Machine-learning estimates, not calculations

zinc-blende GaAs (F-43m), B on Ga's site next to interstitial Cl | ML-predicted HSE06 | binding energy of the complex (energy released on pairing) for Fermi energy at the valence band edge 0.42 eV
monoclinic HfO2 (P21/c), Fe on Hf's site next to K on Hf's site | surrogate HSE06 (remark: shallow levels aren't counted) | (+2/+1) charge transition level above the VBM 0.24 eV
hexagonal BN, Al$_\text{B}$–Mo$_\text{B}$ center | ML-estimated HSE06 | binding energy of the complex (energy released on pairing) for Al$_\text{B}^{0}$ + Mo$_\text{B}^{0}$ → (Al$_\text{B}$–Mo$_\text{B}$)$^{0}$ 0.53 eV
zinc-blende SiGe, Sn$_\text{Ge}$–V$_\text{Si}$ center, ordered arrangement of the alloy atoms | estimated HSE06 | binding energy of the complex (energy released on pairing) for Sn$_\text{Ge}^{0}$ + V$_\text{Si}^{0}$ → (Sn$_\text{Ge}$–V$_\text{Si}$)$^{0}$ 0.78 eV
diamond (C), Cl$_\text{i}$–Co$_\text{i}$ center | ML-HSE06 | binding energy of the complex (energy released on pairing) for Fermi energy at mid-gap 1 eV
β-Si3N4 (P63/m), Ga on Si's site next to a vacancy of Si | surrogate HSE06 (remark: shallow levels aren't counted) | (-2/-3) charge transition level above the VBM 2.26 eV
wurtzite GaN (P63mc), Mn on Ga's site next to Te on N's site | estimated HSE06 | binding energy of the complex (energy released on pairing) for neutral defects 2.62 eV
sapphire (Al$_{2}$O$_{3}$), Cd$_\text{Al}$–Al$_\text{i}$ center | ML-HSE06 | binding energy of the complex (energy released on pairing) for Cd$_\text{Al}^{-1}$ + Al$_\text{i}^{-1}$ → (Cd$_\text{Al}$–Al$_\text{i}$)$^{-2}$ 0.47 eV
beta-Ga$_{2}$O$_{3}$, Al$_\text{Ga}$–Cu$_\text{i}$ center | estimated HSE06 (remark: shallow levels aren't counted) | (+1/-1) charge transition level above the VBM 4.12 eV
2H-MoS$_{2}$ (P6$_{3}$/mmc), Nb$_\text{Mo}$–Re$_\text{Mo}$ center | estimated HSE06 | binding energy of the complex (energy released on pairing) for Nb$_\text{Mo}^{-1}$ + Re$_\text{Mo}^{+1}$ → (Nb$_\text{Mo}$–Re$_\text{Mo}$)$^{0}$ 0.35 eV
hexagonal La$_{2}$O$_{3}$, C$_\text{La}$–Sn$_\text{La}$ center | surrogate HSE06 | binding energy of the complex (energy released on pairing) for Fermi energy at mid-gap 0.69 eV
zinc-blende CdTe, La$_\text{Cd}$–H$_\text{i}$ center | ML-estimated HSE06 (remark: shallow levels aren't counted) | (+2/0) charge transition level above the VBM 0.94 eV